Estimated by a model fitted to DFT

compound & functional & remark & W$_{sep}$ [J m⁻²] \\
\hline
I4/mmm NbGa3(112) on Pnma TlAgTe(100) & estimated r2SCAN+rVV10 & this method failed a lab check: work of separation & 0.92 \\
orthorhombic PtSi(011) grown on cubic YPt$_3$(100) & estimated r2SCAN+rVV10 & - & 3.99 \\
Pm-3m TiIr3(100) on Pm-3m LuMg(110) & estimated r2SCAN+rVV10 & - & 4.75 \\
tetragonal Ni$_2$B(110) grown on trigonal SrMg$_2$Sb$_2$(0001) & estimated r2SCAN+rVV10 & this method failed a lab check: work of separation & 2.46 \\
rhombohedral Al$_2$O$_3$(11$\bar{2}$3) grown on rhombohedral RbHoO$_2$(10$\bar{1}$4) & estimated r2SCAN+rVV10 & - & 1.88 \\
orthorhombic Ti$_3$B$_4$(001) grown on orthorhombic Si$_2$N$_2$O(110) & estimated r2SCAN+rVV10 & this method failed a lab check: work of separation & 2.57 \\
CoAl(110) on an orthorhombic perovskite-type CaTiO$_3$(100) substrate & estimated r2SCAN+rVV10 & this method failed a lab check: a work of adhesion's change between two substrates & 1.07 \\
cubic TiRu(110) grown on orthorhombic GeSe(001) & estimated r2SCAN+rVV10 & this method failed a lab check: work of separation & 2.52 \\
Fm-3m NiSi2(110) on P4/mmm CuAu(110) & estimated r2SCAN+rVV10 & - & 2.59 \\
cubic Al(110) grown on orthorhombic BiInO$_3$(100) & estimated r2SCAN+rVV10 & this method failed a lab check: work of separation & 1.83 \\
cubic VN(100) grown on orthorhombic SrSnO$_3$(010) & estimated r2SCAN+rVV10 & this method failed a lab check: work of separation & 2.29 \\
rhombohedral Al$_2$O$_3$(0001) grown on trigonal CaCd$_2$Sb$_2$(0001) & estimated r2SCAN+rVV10 & - & 1.45 \\
Hf(0001) on WO2(100) (tugarinovite structure) & estimated r2SCAN+rVV10 & this method has passed no lab check, and failed one on pairs that react & 3.43 \\
trigonal GaPO$_4$(0001) grown on trigonal ZrS$_2$(0001) & estimated r2SCAN+rVV10 & - & 0.14 \\
rhombohedral PtCoO$_2$(01$\bar{1}$2) grown on cubic LaZn(111) & estimated r2SCAN+rVV10 & - & 2.87 \\
hexagonal Y$_5$Ge$_3$(0001) grown on orthorhombic TiGe$_2$(010) & estimated r2SCAN+rVV10 & - & 2.52 \\
cubic SrTl(111) grown on trigonal TiS$_2$(0001) & estimated r2SCAN+rVV10 & this method failed a lab check: work of separation & 1.56 \\
SiO$_2$(001) [P4$_1$2$_1$2] grown on tetragonal MnF$_2$(100) & estimated r2SCAN+rVV10 & - & 1.61 \\
hexagonal Ti$_2$GaC(0001) grown on hexagonal LiO(10$\bar{1}$2) & estimated r2SCAN+rVV10 & this method failed a lab check: work of separation & 9.1 \\
cubic CoAl(100) grown on orthorhombic FeP$_2$(101) & estimated r2SCAN+rVV10 & this method failed a lab check: work of separation & 5.12 \\
hexagonal Co(0001) grown on orthorhombic GeS(100) & estimated r2SCAN+rVV10 & this method failed a lab check: work of separation & 1.53 \\
cubic TiC(100) grown on orthorhombic ScGe$_2$(010) & estimated r2SCAN+rVV10 & - & 2.05 \\
cubic Al(110) grown on tetragonal FeGa$_3$(001) & estimated r2SCAN+rVV10 & this method failed a lab check: work of separation & 2.2 \\
trigonal Co$_2$AlSi$_2$(11$\bar{2}$0) grown on cubic Rb$_2$S(110) & estimated r2SCAN+rVV10 & this method failed a lab check: work of separation & 0.75 \\
P4/mmm BaNb4O6(100) on Fd-3m C(100) & estimated r2SCAN+rVV10 & this method failed a lab check: work of separation & 4.6 \\
Co(0001) on a ζ-Fe2N-type Mo$_2$C(110) substrate & estimated r2SCAN+rVV10 & this method has passed no lab check, and failed one on pairs that react & 3.9 \\
rhombohedral Zr$_3$O(0001) grown on cubic NiMnSb(111) & estimated r2SCAN+rVV10 & - & 3.36 \\
cubic YbHg(111) grown on cubic YZn(111) & estimated r2SCAN+rVV10 & - & 2.64 \\
orthorhombic Ta$_5$B$_6$(010) grown on rhombohedral Ni$_3$C(10$\bar{1}$4) & estimated r2SCAN+rVV10 & - & 5.66 \\
tetragonal In(101) grown on tetragonal Ta$_3$B$_2$(110) & estimated r2SCAN+rVV10 & - & 3.12 \\
Cmcm Nb2B3(010) on Pm-3m RbAu(110) & estimated r2SCAN+rVV10 & this method failed a lab check: work of separation & 1.45 \\
cubic MgAl$_2$O$_4$(100) grown on cubic Rb$_2$O(111) & estimated r2SCAN+rVV10 & - & 0.86 \\